{"compound": "RuAl(110) (Pm-3m) deposited on BaAu2P4(011) (Fddd)", "method": "ML-r2SCAN+rVV10 with HSE06 band edges", "remark": "this method failed a lab check", "ΦBn [eV]": 0.36}
{"compound": "Li2Mn2SnS6", "space_group": "I-4, no. 82", "method": "ML-r²SCAN", "electron effective mass m* [m_0]": 2.00}
{"compound": "ErCrCoSi2", "space_group": "P4/nmm, no. 129", "system": "(001) slab", "method": "ML-LDA", "surface formation energy [J/m²]": 2.17}
{"compound": "Na2InSi2BiTe4Se4", "space_group": "I-4", "method": "ML-r2SCAN+rVV10", "remark": "without LO-TO splitting", "ω_max(Γ) [1/cm]": 408}
{"compound": "CaCd3O4", "space_group": "Pm-3m", "method": "ML-PBE0", "static k value": 18.2}
{"compound": "KCd2AtO6", "space_group": "Cmm2, no. 35", "method": "ML-r²SCAN", "E_f [eV per atom]": -0.89}
{"compound": "TiC(100) contact to 1L-MoSi2N4", "method": "ML-r2SCAN+rVV10", "unrelaxed W_sep [J/m²]": 0.39}
{"compound": "La6Zr2InCo2Au5", "space_group": "Immm, no. 71", "method": "ML-r²SCAN", "K0 [GPa]": 70}
{"compound": "LiHfIrSn", "space_group": "F-43m, no. 216", "method": "ML-HSE06", "estimated Eg [eV]": 1.90}
{"compound": "Zr3As6Pb2O17", "space_group": "C2/c, no. 15", "method": "ML-r²SCAN", "static k value": 15.0}
{"compound": "Ba3Al3SbSi2O14", "space_group": "P321, no. 150", "method": "ML-HSE06", "E_f [eV per atom]": -2.93}
{"compound": "ScTiO3", "space_group": "Pm, no. 6", "method": "ML-r2SCAN+U+rVV10", "estimated Eg [eV]": 1.24}